Estimated by a model fitted to DFT

At the ML-estimated r2SCAN+rVV10 level, the rhombohedral GeTe(11-20)/orthorhombic SnS(100) interface shows a work of separation of 0.4 J/m². At the ML-estimated r2SCAN+rVV10 level, the rhombohedral Sr2NBr(10-14)/cubic CsF(110) interface shows a work of separation of 0.5 J/m². At the ML-estimated r2SCAN+rVV10 level, the tetragonal TiAlN2(001) [rock salt (100)]/tetragonal Zr2Si(001) interface shows a work of separation of 3.4 J/m². According to ML-estimated r2SCAN+rVV10, the hexagonal Ti2GaC(0001)/hexagonal TaS2(0001) interface has a work of separation of 3.7 J/m². According to ML-estimated r2SCAN+rVV10, the Co(0001)/V2C(111) interface (remark: this method has passed no lab check, and failed one on pairs that react) has a work of separation of 3.9 J/m². According to ML-estimated r2SCAN+rVV10, Fm-3m KBr(100) on P42/nmc HgI2(001) has a work of separation of 0.2 J/m². At the ML-estimated r2SCAN+rVV10 level, the hexagonal Hf3Al3C5(0001)/orthorhombic MgB7(001) interface (remark: this method failed a lab check: work of separation) shows a work of separation of 2.5 J/m². At the ML-estimated r2SCAN+rVV10 level, Cmcm InI(001) on P63/mmc MoTe2(0001) shows a work of separation of 0.3 J/m². According to ML-estimated r2SCAN+rVV10, the hexagonal Pt2Si3(0001)/hexagonal Ti(0001) interface has a work of separation of 4.4 J/m². At the ML-estimated r2SCAN+rVV10 level, the Al(111)/BeAl2O4(100) interface (remark: this method failed a lab check: a work of adhesion's change between two substrates) shows a work of separation of 1.4 J/m². At the ML-estimated r2SCAN+rVV10 level, the NiAl(110)/brookite-structured TiO2(001) interface (remark: this method failed a lab check: a work of adhesion's change between two substrates) shows a work of separation of 1.3 J/m². At the ML-estimated r2SCAN+rVV10 level, the C15 PrMg2(111)/cubic Li2Te(111) interface (remark: this method failed a lab check: work of separation) shows a work of separation of 0.7 J/m². At the ML-estimated r2SCAN+rVV10 level, the D022 NbGa3(001)/antifluorite Ir2P(100) interface shows a work of separation of 5.9 J/m². At the ML-estimated r2SCAN+rVV10 level, the C49 ZrSi2(001)/rhombohedral Th3N4(01-15) interface (remark: this method failed a lab check: work of separation) shows a work of separation of 1.5 J/m². According to ML-estimated r2SCAN+rVV10, the tetragonal NdOBr(001)/rock-salt NaH(100) interface has a work of separation of 0.2 J/m². At the ML-estimated r2SCAN+rVV10 level, the fluorite-type NiSi2(110)/monoclinic ZnAs2(100) interface (remark: this method failed a lab check: work of separation) shows a work of separation of 0.9 J/m².